Surrogate-model predictions

ML-estimated hybrid DFT (HSE06) gives F on O's site next to Ti on Zn's site in wurtzite ZnO (space group P63mc) (remark: shallow levels aren't counted) a (+3/+2) defect level below the bottom of the conduction band of 0.76 eV.